{"formula": "interface between NbIr and Si(100), with segregated B", "xc": "ML-r2SCAN", "specific interfacial energy [J m⁻²]": 0.41}